One useful number: Ge0.1Cd0.9Se has an ML-estimated bandgap of 1.51 eV. One useful number: Rb2CdIr4S4 has an ML-estimated direct bandgap of 2.21 eV. One useful number: CeVNi2O2 (#139) has an ML-estimated elastic constant C11 of 240 GPa. One useful number: TbDyO3 has an ML-estimated bandgap of 5.34 eV.